Machine-learning estimates, not calculations

[ML-estimated HSE06] alpha-quartz SiO2 (P3221), complex of Se replacing an O atom and interstitial Na (remark: shallow levels aren't counted): +1/-1 level, VBM-referenced = 6.19 eV
[surrogate DFT-HSE06] diamond-cubic Ge (Fd-3m), S on Ge's site next to interstitial vanadium (V, which isn't a vacancy) (remark: shallow levels aren't counted): (+/0) charge transition level above the VBM = 0.6 eV
[ML-HSE06] zinc-blende ZnS, Fe_Zn-La_Zn complex (remark: shallow levels aren't counted): +2/+1 charge-state transition energy above the VBM = 0.23 eV
[surrogate HSE06] AlN (P63mc), Cl hopping via vacancies, wurtzite, on N's site, paired with a vacancy of N, charge +3: activation energy for migration = 4.63 eV